Estimates, from a fitted model

Columns: ML-estimated band gap [eV]; ML-estimated bulk modulus [GPa]; ML-estimated Debye temperature Θ_D [K]
FeNdS3 = 0.72 79 310
Sr0.9Ca0.1TiN2 = 1.6 117 450
Ca2CrO6Re = 0.32 181 530
GeNiO3 = 3.8 203 610
BiCa2Cd2OSb (I4mm) = 0.66 50 210
Ag1.8Cs0.2SO4 = 3.8 50 200
AsNSr3 = 1.2 55 310
Cu3Sb0.41Sn0.59S4 = 0.9 70 290
PbMo0.94W0.06O4 = 3.5 62 240
KBaB5Te9 (P21/c) = 1.6 20.2 160
Na1.94K0.06SnO3 = 4.1 86 470
AgAlSSe = 2.9 63 240
Al4CaO8Sr = 6.6 101 560
Ge0.76Sn0.24Bi2Te4 = 0.20 35.1 150
BiFeIS2 = 1.1 32.7 180
Ta0.5Hf0.5N0.6O1.4 = 2.4 233 450
Cs0.4Li1.6CdO2 = 3.3 70 360
Ga0.96In0.04Nb4Se8 = 0.12 85 250
ClHg3O4Tb = 2.4 80 190
NdCu0.8Zn0.2TeO = 2.0 76 250
O3PrZn = 3.5 158 400
Mg2Si0.92Ge0.08 = 0.8 55 570
Sr1.9Ca0.1H3I (P-3m1) = 3.1 31.0 270
InSb0.03P0.97 = 1.3 68 300
Hg3K0.12Rb1.88S8Sn2 = 2.5 21.4 160
H1.9F0.1 = 12.8 1.65 170
Co0.05Pb2.95O4 (P42/mbc) = 2.0 42.2 190
Ag2BaHfS4 = 2.0 40.4 180
Au2Se = 1.8 51 84
HoMnRbSe7Si2 = 2.2 29.2 190
ClHg3InS4 (I4/mcm) = 2.3 34.8 160
EuF3K (Pm-3m) = 3.0 43.3 280